{"compound": "Bi2Sn2Ac4SbSe2", "space_group": "I41/a, #88", "method": "ML-r2SCAN+rVV10", "elastic tensor component C12 [GPa]": 35}
{"compound": "Pd3MgBa2Ge4", "space_group": "P-4m2, #115", "method": "ML-r2SCAN", "elastic tensor component C12 [GPa]": 37}
{"compound": "ordered Sr2Mg0.5Zn2.5", "space_group": "P4/mmm, #123", "method": "ML-r2SCAN", "elastic tensor component C12 [GPa]": 22}
{"compound": "AlAu3La4", "space_group": "Pmm2, #25", "method": "ML-r2SCAN", "elastic tensor component C12 [GPa]": 55}
{"compound": "MgSr3", "space_group": "P4/mmm, #123", "method": "ML-r2SCAN", "elastic tensor component C12 [GPa]": 9}
{"compound": "Sn2InTi5", "space_group": "I4/mcm, #140", "method": "ML-r2SCAN", "elastic tensor component C12 [GPa]": 78}
{"compound": "Cu2Mg3Sc3", "space_group": "P-62m, #189", "method": "ML-r2SCAN", "elastic tensor component C12 [GPa]": 49}
{"compound": "CaNiZn2", "space_group": "Cmcm", "method": "ML-r2SCAN", "elastic tensor component C12 [GPa]": 38}
{"compound": "Sc2Ta4InC3", "space_group": "I4", "method": "ML-r2SCAN", "elastic tensor component C12 [GPa]": 100}
{"compound": "Zr2CaRb4F14", "space_group": "Aem2, #39", "method": "ML-r2SCAN+rVV10", "elastic tensor component C12 [GPa]": 28}
{"compound": "RhSrAs", "space_group": "I41md, #109", "method": "ML-r2SCAN", "elastic tensor component C12 [GPa]": 49}
{"compound": "AlNb5", "space_group": "C2/m, #12", "method": "ML-r2SCAN", "elastic tensor component C12 [GPa]": 136}